Surrogate-model predictions

Formula & Theory & Work of separation [J/m²] \\
\hline
orthorhombic Pd2B (110)/tetragonal Hf5Te4 (110) junction & estimated r2SCAN+rVV10 & 1.65 \\